Surrogate-model predictions

{"compound": "monoclinic ZrO2", "space_group": "P21/c", "system": "B substituting for Zr paired with a vacancy on the O site", "method": "estimated HSE06", "remark": "shallow levels aren't counted", "thermodynamic charge transition level (+2/+1) from the valence band [eV]": 0.76}
{"compound": "SrTiO3", "space_group": "I4/mcm", "system": "+1 state of F_i, tetragonal", "method": "ML-estimated r2SCAN", "long-range migration barrier [eV]": 1.84}